Compound, Symmetry, System, Theory, Remark, Electron affinity [eV]
NaZn(CO3)(OH), No. 31, "(010) surface plane, from the bulk band edges", ML-HSE, -, 1.72
CsLa2CuS4, Cmcm, "(001) surface, from the bulk band edges", ML-HSE, -, 3.00
BeSiAs2, No. 122, "(101) surface plane, from the bulk band edges", ML-HSE, -, 3.45
Cs3AlSb2, No. 72, "(101) surface plane, from the bulk band edges", ML-r²SCAN, -, 1.24
PrWO4Br, P-1, "(-211) surface, from the bulk band edges", ML-HSE, 4f levels left out, 3.94
Ni3(NO4)2, No. 14, "(100) surface plane, from the bulk band edges", ML-HSE, -, 4.10
NaSmSiS4, No. 4, "(100) surface plane, from the bulk band edges", ML-HSE, 4f levels left out, 2.30
HgNiFe4O8, No. 6, "(30-2) surface plane, from the bulk band edges", ML-HSE, -, 4.12